* SnBi [Fm-3m]: ML-r2SCAN absorption cross section per particle volume (C_abs/V) for a small sphere immersed in water, 400 to 700 nm 4.56 μm²/μm³
* CoTi2V3 [R-3m, #166]: ML-r2SCAN absorption cross section per particle volume (C_abs/V) for a small sphere immersed in water, 400 to 700 nm 11.8 μm²/μm³
* Pt2SiY2 [C2/c, #15]: ML-r2SCAN absorption cross section per particle volume (C_abs/V) for a small sphere immersed in water, 400 to 700 nm 20.0 μm²/μm³
* Au2ZnBi2 [P63/mmc]: ML-r2SCAN+rVV10 absorption cross section per particle volume (C_abs/V) for a small sphere immersed in water, 400 to 700 nm 12.7 μm²/μm³
* LuNiSi [P3m1, #156]: ML-r2SCAN absorption cross section per particle volume (C_abs/V) for a small sphere immersed in water, 400 to 700 nm 22.9 μm²/μm³
* La2Rh3PdAs4 [P-4m2]: ML-r2SCAN absorption cross section per particle volume (C_abs/V) for a small sphere immersed in water, 400 to 700 nm 17.9 μm²/μm³
* Al8NiRuSb [Cm, #8]: ML-r2SCAN absorption cross section per particle volume (C_abs/V) for a small sphere immersed in water, 400 to 700 nm 9.5 μm²/μm³
* Al6As5I5Ti9 [P1, #1]: ML-r2SCAN absorption cross section per particle volume (C_abs/V) for a small sphere immersed in water, 400 to 700 nm 13.2 μm²/μm³
* Ba9Ca3Ga20Te4 [P-62m]: ML-r2SCAN absorption cross section per particle volume (C_abs/V) for a small sphere immersed in water, 400 to 700 nm 12.9 μm²/μm³
* Ag3Ca2Ir2La3MgPt4 [P-4m2, #115]: ML-r2SCAN absorption cross section per particle volume (C_abs/V) for a small sphere immersed in water, 400 to 700 nm 17.4 μm²/μm³
* Mg2TiV [Fm-3m, #225]: ML-r2SCAN absorption cross section per particle volume (C_abs/V) for a small sphere immersed in water, 400 to 700 nm 14.6 μm²/μm³
* Er4Si7Ni17Ir8 [I-4m2]: ML-r2SCAN absorption cross section per particle volume (C_abs/V) for a small sphere immersed in water, 400 to 700 nm 15.2 μm²/μm³